Approximate values from a learned model:

Formula; Symmetry; Theory; Result
Nb3Sb; Pm-3n; ML-DFT-r2SCAN; estimated bandgap energy 0.0 eV
C9H14AgN5S3; P63/m, hexagonal; ML-r2SCAN+rVV10; K0 16 GPa